Rough figures, taken from calculations and perturbed at random

zinc-blende BAs, migration of the Ni interstitial, neutral | approximate hybrid DFT (HSE06) | barrier to long-range migration in three dimensions: 1.05 eV
α-Al2O3 [R-3c], Ga on Al's site next to Mg on Al's site | approximate hybrid DFT (HSE06) | transition level ε(0/+) measured from the VBM: 0.33 eV